According to ML-r²SCAN+rVV10, Ge3Se4 [P-3m1] has a predicted band gap of 0.00 eV. According to ML-r²SCAN+rVV10, Ca5Mg5MoWN10 [C2/m] has a predicted band gap of 0.32 eV. According to ML-r2SCAN meta-GGA, Sc2Hf5NbN8 [P63/mmc] has a predicted band gap of 0.00 eV. According to ML-r2SCAN meta-GGA, Y2Ir4CuP3 [P-4m2] has a predicted band gap of 0.00 eV. According to ML-r²SCAN+rVV10, AgLiNi2Al2F12 [I41/acd] has a predicted band gap of 2.79 eV. According to ML-r2SCAN meta-GGA, Hf2CrIn2 [P4/mbm] has a predicted band gap of 0.00 eV. According to ML-r2SCAN meta-GGA, V3Te2O12 [R-3] has a predicted band gap of 0.00 eV. According to ML-r2SCAN meta-GGA, LaSc2Pd4Al [R-3m] has a predicted band gap of 0.00 eV. According to ML-r²SCAN+rVV10, C10H20NbB2O6 [P21/c] has a predicted band gap of 1.51 eV. According to ML-r2SCAN meta-GGA, ScNi2Zn [Fm-3m] has a predicted band gap of 0.00 eV. According to ML-r2SCAN meta-GGA, Sc2Si2Pt2Au [P4/nmm] has a predicted band gap of 0.00 eV. At the ML-r²SCAN+rVV10 level, CsCu5Br6 [P3m1] shows a predicted band gap of 1.39 eV.